ML-evGW0 predicts that PbHg2F6 in Immm has a predicted E_gap of 4.53 eV.
ML-HSE06 gives Sc2UVS6 in Fm-3m a predicted E_gap of 1.30 eV.
ML-HSE06 predicts that Ba2HfSnS6 in Fm-3m has a predicted E_gap of 1.05 eV.
ML-HSE06 gives SmScSeS2 in Pna21 (remark: 4f levels left out) a predicted E_gap of 2.39 eV.
ML-HSE06 gives KFe(SeO3)2 in R-3 a predicted E_gap of 3.36 eV.
ML-HSE06 gives SrH2Cl2 in R-3m a predicted E_gap of 6.75 eV.
ML-HSE06 predicts that Y6CO2N3 in Immm has a predicted E_gap of 0.00 eV.
ML-HSE06 gives Ti13Cu3PSe26S2 in Immm a predicted E_gap of 0.00 eV.
ML-HSE06 gives BiAuGa4Se8 in R3m a predicted E_gap of 0.00 eV.
ML-HSE06 predicts that Li2AgPaS4 in P2/m has a predicted E_gap of 1.46 eV.
ML-HSE06 predicts that LiRu2O4 in Pnma has a predicted E_gap of 0.08 eV.
ML-HSE06 gives BaSi4Ag7F in P-1 a predicted E_gap of 0.00 eV.
ML-HSE06 gives DyFe2BiF12 in P213 (remark: 4f levels left out) a predicted E_gap of 4.86 eV.
ML-HSE06 gives C5H4Au2CuN in P21/c a predicted E_gap of 2.01 eV.
ML-HSE06 gives CsZn2SnP3 in P1 a predicted E_gap of 1.14 eV.
ML-HSE06 predicts that C6H16N6O10Zn in C2/c has a predicted E_gap of 5.69 eV.